ML-DFT-r2SCAN gives Bi₁₂TeSe₆S₂ (P6̄m2) an elastic shear modulus of 15 GPa.

ML-DFT-r2SCAN predicts that Sr2PtO4 (Cmce) (at 300 K) has an isotopically pure κph of 5 W/m-K.

ML-HSE06+SOC gives the Al₀.₈₇₅In₀.₁₂₅As–In₀.₀₆₂₅Al₀.₃₁₂₅Ga₀.₆₂₅P heterointerface grown on InP(001) (remark: this method failed a lab check) an Ec(In₀.₀₆₂₅Al₀.₃₁₂₅Ga₀.₆₂₅P) - Ec(In₀.₁₂₅Al₀.₈₇₅As) of -0.3 eV.

ML-r2SCAN with HSE06 band edges gives Cu2Sb on 6H-SiC(000-1) (remark: this method failed a lab check) a Schottky barrier height for electrons of 1.7 eV.

ML-r2SCAN+rVV10 gives a bcc Li (100)/orthorhombic In₄Se₃ (010) stack (remark: this method failed a lab check) an interfacial work of separation of 1.3 J m⁻².

an ML model of a learned potential gives Sb-As-Ga-S glass (30 at.% As, 21 at.% Ga and 10 at.% S, balance Sb) a density of 5.2 g cm⁻³.

ML-r2SCAN+rVV10 gives Ca3SrNiBi5 (P21/m) a formation energy of -0.7 eV atom⁻¹.

ML-DFT-r2SCAN gives Na7InPtSe2O13 (Imma) a formation energy of -1.5 eV atom⁻¹.